Estimates, from a fitted model

# ML-estimated elastic constant c12 [GPa]; ML-estimated rigidity [GPa]
Li2Sm2HfO6 is 73 70
Re0.92Ag0.08 is 237 180
AlCrCu2 is 105 52
AlCu2Mo is 142 75
Mo3Sb6.2Te0.8 is 75 63
Al2.05Pt1.95 is 141 80
BiCl6KRb2 is 10.4 7.8
Al0.9996Ti0.0204Mn0.834Cu0.146 is 41.9 76
Co2Lu3 (#92) is 42.2 28
Cl2MnN2O8Pr2 is 42.4 22
RbZnH3 is 11.9 11
CrZn is 69 53
InS4Sb is 14.4 15
Ta0.75Pd0.25 is 116 90
sodium bismuth tetrafluoride (NaBiF4) is 40.4 25
Mo3Sb6.14Te0.86 is 75 63